Subject: Mn3Cd2C10Se6N10 ML-estimated band gap
Hi, the value is 2.89 electron-volts.